amorphous Nb₂O₅-SrO-SiO₂ (25.8 mol% SrO and 12.9 mol% SiO₂, balance Nb₂O₅) | ML-r2SCAN+rVV10 (remark: a learned potential made the glass) | elastic modulus 63 GPa
a-Al₂O₃ with a crystalline OsRh overlayer, with 2 O/nm² at the interface | ML-DFT (r2SCAN) (remark: a learned potential made the glass) | rigid work of separation 1.4 J m-2
SrZn₂As₂ (0001) on RuAl₂ (001) | ML-r2SCAN+rVV10 with HSE06 band edges | ΔEv (film relative to the substrate) -0.6 eV
TiN (110)/monolayer GeS | ML-r2SCAN+rVV10 with HSE06 band edges (remark: this method failed a lab check) | Schottky barrier height for electrons 1.2 eV
AlO(VO₃) in P6₁, (101̄1) surface | ML-DFT (r2SCAN) | specific surface energy 0.9 J m-2
La2BiF8 in C2/m | ML-DFT (r2SCAN) | plasma energy ħω_p 1.4 eV
Ca₃VN₃ (001)/YPt₂ (100) stack | ML-r2SCAN+rVV10 (remark: this method failed a lab check) | ideal work of separation 2.3 J m-2
amorphous Co28Ni32P40 | ML-DFT (r2SCAN) (remark: a learned potential made the glass) | volumetric mass density 6.9 g/cc
Cs5Nb2O4Br9 in Immm, at 300 K | ML-r2SCAN+rVV10 | κL (isotopically pure) 0.4 W m⁻¹ K⁻¹
Sc₅Zn₄Bi₆ in Immm | ML-DFT (r2SCAN) | plasma energy ħω_p 2.4 eV
Pt₂Si on InAlAs₂ (110) | ML-DFT (r2SCAN) | interfacial energy σ 0.7 J m-2
TaTe₂ on ZnO (0001) | ML-r2SCAN with HSE06 band edges (remark: this method failed a lab check) | Schottky barrier height for electrons -0.8 eV
CuMg₁₄BS₁₆ in Cm | ML-DFT (r2SCAN) | average electron effective mass 0.5 mₑ
N₂RhSn₂ in C2/m | ML-DFT (r2SCAN) | ΔHf 0.0 eV atom⁻¹
Ag₂B₂TeS₃ in C2 | ML-DFT (r2SCAN) (remark: without LO-TO splitting) | maximum zone-center phonon frequency (no LO-TO splitting) 645 cm^-1
CsAgHgSe2 in Cmme, at 300 K | ML-r2SCAN+rVV10 | κL (isotopically pure) 0.4 W m⁻¹ K⁻¹
RbAlS2 in R-3m, (10-14) surface | ML-r2SCAN+rVV10 | ionization potential 4.6 eV
SrMn₂Pd₉ in P6/mmm | ML-DFT (r2SCAN) | plasma energy ħω_p 3.5 eV
Ca2AsBr in R-3m, neutral Br vacancy, Br-rich | ML-DFT (r2SCAN) | formation energy 4.3 eV
Cs₂PtC₂ (101̄0)/Bi₂O₂Se (103) stack | ML-r2SCAN+rVV10 (remark: this method failed a lab check) | ideal work of separation 0.4 J m-2
Zr₅Ti₅GeN₆(0001) surface in P321 | ML-DFT (r2SCAN) | E_ads of CO (r2SCAN) -3.2 eV
KTaO₃–LaScO₃ heterointerface, coherently strained to (001)-oriented SrTiO₃ | an ML model of a dielectric-dependent hybrid with spin–orbit coupling (remark: this method failed a lab check) | ΔEc (second layer relative to the first layer) 2.7 eV
ZrZnSb₂(1 1 1) surface in Amm2 | ML-DFT (r2SCAN) | electron work function 4.4 eV
C₆H₆N₉Li₃O₃ in P6̄2c | ML-r2SCAN+rVV10 (remark: without LO-TO splitting) | maximum zone-center phonon frequency (no LO-TO splitting) 3673 cm^-1